Surrogate-model predictions

estimated HSE06 hybrid DFT predicts that a pair made of Se on the O site and Sc on the Mg site (Se_O–Sc_Mg) in B1 magnesium oxide (remark: shallow levels aren't counted) has a (0/−1) thermodynamic transition level above the valence band edge of 6.28 eV.
ML-predicted HSE06 hybrid DFT gives Al on Cu's site next to interstitial H in Cu2O (Pn-3m) a pairing energy (positive = bound) for Fermi level in the middle of the gap of 0.82 eV.
surrogate HSE06 hybrid DFT gives a pair made of an interstitial Li atom and Sr on the B site (Li_i–Sr_B) in zincblende boron nitride (remark: shallow levels aren't counted) a (+2/+1) thermodynamic transition level above the valence band edge of 0.28 eV.
ML-predicted HSE06 hybrid DFT gives Mn on Ga's site next to interstitial O in wurtzite GaN (P63mc) a pairing energy (positive = bound) for Fermi level in the middle of the gap of 0.94 eV.
ML-estimated HSE06 hybrid DFT predicts that a pair made of an interstitial Cr atom and Cl on the Se site (Cr_i–Cl_Se) in 2H-tungsten diselenide (remark: shallow levels aren't counted) has a (+2/+1) thermodynamic transition level above the valence band edge of 0.52 eV.
estimated HSE06 hybrid DFT gives a pair made of interstitial Zn and Cd on the Zn site (Zn_i–Cd_Zn) in wurtzite zinc oxide (No. 186) a pairing energy (positive = bound) for Cd_Zn^0 + Zn_i^+2 → (Cd_Zn-Zn_i)^+2 of 0.31 eV.
ML-estimated HSE06 hybrid DFT gives a pair made of Se on the O site and P on the Hf site (Se_O–P_Hf) in hafnon (hafnium silicate) a pairing energy (positive = bound) for neutral defects of 1.44 eV.
ML-predicted HSE06 hybrid DFT gives a pair made of an interstitial Co atom and As on the O site (Co_i–As_O) in monoclinic hafnium oxide (No. 14) a pairing energy (positive = bound) for As_O^-1 + Co_i^-1 → (As_O-Co_i)^-2 of 0.56 eV.
surrogate HSE06 hybrid DFT gives Y on Si's site next to interstitial K in alpha-quartz SiO2 (P3221) a pairing energy (positive = bound) for Y_Si^-1 + K_i^-1 → (Y_Si-K_i)^-2 of -0.03 eV.
ML-predicted HSE06 hybrid DFT predicts that Cl on Sb's site next to Te on Sb's site in zinc-blende GaSb (F-43m) (remark: shallow levels aren't counted) has a (+1/−1) thermodynamic transition level above the valence band edge of 0.73 eV.
estimated HSE06 hybrid DFT gives Cl on P's site next to Ta on Ga's site in zinc-blende GaP (F-43m) a pairing energy (positive = bound) for Fermi level in the middle of the gap of 0.5 eV.
ML-estimated r2SCAN meta-GGA gives diffusion of Mo-site In via Mo vacancies in molybdenum (No. 229) (bcc) a migration barrier of 1.68 eV.
ML-HSE06 hybrid DFT predicts that Ca on Hf's site next to Mn on Hf's site in HfZrO4 (Pc) (an ordered alloy) (remark: shallow levels aren't counted) has a (−3/−4) thermodynamic transition level below the conduction band edge of 2.35 eV.
surrogate HSE06 hybrid DFT predicts that a pair made of W on the In site and Te on the O site (W_In–Te_O) in bixbyite indium oxide has a pairing energy (positive = bound) for Te_O^+2 + W_In^+3 → (Te_O-W_In)^+5 of -1.29 eV.
ML-HSE06 hybrid DFT gives a pair made of a Ga monovacancy and Si on the Zn site (V_Ga–Si_Zn) in IGZO (No. 10) (an ordered alloy) a pairing energy (positive = bound) for Si_Zn^+2 + V_Ga^-3 → (Si_Zn-V_Ga)^-1 of 2.28 eV.
surrogate HSE06 hybrid DFT predicts that Cl on Si's site next to interstitial O in diamond cubic Si (Fd-3m) has a pairing energy (positive = bound) for Cl_Si^+1 + O_i^0 → (Cl_Si-O_i)^+1 of 0.83 eV.